crystal & space group & system & theory & ionization potential [eV] \\
\hline
Ag2FeBS4 & Pmn21, #31 & (010) facet, from the bulk band edges & ML-r2SCAN & 5.69 \\